These calculated values have been blurred a little, so none is exact

cubic diamond (C), complex of substitutional P on the C sublattice and S replacing a C atom; approximate HSE06; binding energy at E_F = the conduction band's bottom 1.91 eV
alpha-Al2O3, nearest-neighbour configuration of a single C atom replacing O and Cl occupying one O site; approximate HSE06; charge-neutral pair binding energy 5.51 eV
β-Si3N4, Si_N substitution; approximate HSE06; energy of the +2/+1 transition above the valence band top -0.19 eV
wurtzite BeO, nearest-neighbor pair of an O vacancy and a vacancy on the O site; approximate HSE06; binding energy (positive if they attract) (v_O(-1) + v_O(0) → v_O–v_O(-1)) 1.4 eV
Sc2O3 in Ia-3, Cr on interstitial sites with charge +3, bixbyite, unpaired electrons: 3; approximate HSE06 (remark: r2SCAN's barrier changed by -0.40 eV from the smaller supercell to the larger, so it may not be converged in the cell's size); migration barrier (in all three dimensions) 2.11 eV
monoclinic HfO2, Lu_Hf substitution paired with Sr at a Hf site; approximate HSE06 (remark: the host may rearrange around Lu_Hf–Sr_Hf(-1); the host may rearrange around Sr_Hf(0)); complex binding energy for total charge -1 0.48 eV
wurtzite GaN in P63mc, S at a N site paired with the N vacancy; approximate HSE06 (remark: S_N–v_N(+4) may not be converged; at or just beyond a band edge in HSE06); thermodynamic charge transition level (+4/+2) from the valence band -0.16 eV
CuAu-I ordered InGaAs2 in P-4m2, substitutional Sn on the In site as a nearest neighbour of S substituting for As, an ordered alloy; approximate HSE06; neutral-state association energy -0.83 eV
wurtzite ZnO in P63mc, Cu substituting for Zn paired with Si occupying one Zn site at nearest-neighbour distance; approximate HSE06; neutral complex dissociation energy 0.96 eV
4H-SiC, substitutional Sc on the Si site in the first coordination shell of the C vacancy; approximate HSE06; neutral complex dissociation energy 4.01 eV
anatase TiO2 in I41/amd, Mg_Ti substitutional defect and a single N atom replacing O on neighbouring sites; approximate HSE06 (remark: Mg_Ti–N_O(+5) has rearranged away from the named sites; Mg_Ti–N_O(+5) may not be converged; the host may rearrange around N_O(+7); N_O(+7) may not be converged); defect-pair binding energy for Mg_Ti(-2) + N_O(+7) → Mg_Ti–N_O(+5) 2.39 eV
B1 MgO, 1NN complex of N occupying one O site with Ga on the Mg sublattice; approximate HSE06; transition level above valence band (+1/0) 1.45 eV
C-type Y2O3, Hf on Y's site next to N on O's site; approximate HSE06; pair binding energy for a Fermi level at the conduction band's bottom 0.2 eV
InGaZnO4, mobile interstitial Mn in the +3 charge state, ordered crystalline, unpaired electrons: 4; approximate HSE06 (remark: In r2SCAN a form with the displaced host atom further from the guest, or the host further rearranged, lies up to 0.1 eV below the lowest compact form); migration barrier (along [0 1 0]) 0.83 eV
germanium, interstitial F next to interstitial O; approximate HSE06; fixed-charge binding energy (q = +1) 0.68 eV
α-quartz SiO2 in P3221, interstitial Cu atom next to C on the O sublattice; approximate HSE06; binding energy (positive if they attract) (C_O(0) + Cu_i(+1) → C_O–Cu_i(+1)) 0.98 eV
rhombohedral YOF, interstitial Sb [-1]; approximate r2SCAN (remark: In r2SCAN the search met a form with two or more host atoms on other elements' sites, 1.8 eV under the path's top); energy barrier for diffusion (excluding formation) (within the (0 0 1) plane) 1.73 eV
quartz-type GeO2, F_O-Y_Ge complex; approximate HSE06 (remark: the host may rearrange around F_O–Y_Ge(+2); Y_Ge can rearrange into a lower defect; the host may rearrange around Y_Ge(+2); a lower state of Y_Ge(+2) may be missing); binding energy at E_F = the host's own trapped hole's level 0.87 eV
β-Ga2O3, nearest-neighbour pair of a vacant O site and Zn occupying one Ga site; approximate HSE06; binding energy (positive if they attract) (Zn_Ga(-1) + v_O(0) → Zn_Ga–v_O(-1)) 0.47 eV
diamond cubic Si in Fd-3m, nearest-neighbour pair of Sn on the Si sublattice and substitutional Se on the Si site; approximate HSE06; complex binding energy, Se_Si(+2) + Sn_Si(0) → Se_Si–Sn_Si(+2) 0.58 eV
Hf0.5Zr0.5O2 in hafnia's polar orthorhombic form, with Hf and Zr in alternate (001) planes, one La atom in place of a host Zr atom next to substitutional Mg on the Hf site; approximate HSE06 (remark: the host may rearrange around La_Zr–Mg_Hf(-1)); energy of the -1/-3 transition below the conduction band bottom 4.29 eV
zinc-blende GaAs in F-43m, C_As-V_As pair; approximate HSE06 (remark: v_As can rearrange into a lower defect); pair binding energy (C_As(-1) + v_As(-1) → C_As–v_As(-2)) -0.09 eV
wurtzite AlN, C at a N site next to substitutional Ca on the Al sublattice; approximate HSE06 (remark: C_N–Ca_Al(+4) may not be converged); energy gain upon C_N(+3) + Ca_Al(+1) → C_N–Ca_Al(+4) 3.31 eV
zinc-blende ZnS, F_i, q = -1; approximate r2SCAN; energy barrier for diffusion (excluding formation) (in all three dimensions) 1.39 eV